Surrogate-model predictions

monoclinic ZrO2 (P21/c), P on the O sublattice directly beside one Na atom in an interstitial position / surrogate HSE06 / pair binding energy (P_O(-1) + Na_i(-1) → P_O–Na_i(-2)) 0.29 eV
c-In2O3, S on the O sublattice adjacent to the Si_In substitutional defect / surrogate HSE06 / binding energy (positive if they attract) (S_O(+4) + Si_In(+1) → S_O–Si_In(+5)) 0.49 eV
AlAs (F-43m), Pd_int carrying total charge +1, zinc-blende / ML-predicted HSE06 / kinetic barrier to long-range diffusion 0.36 eV
ZnSe (F-43m), migration of interstitial Au, zinc-blende, charge +1 / ML-r2SCAN / migration barrier 0.45 eV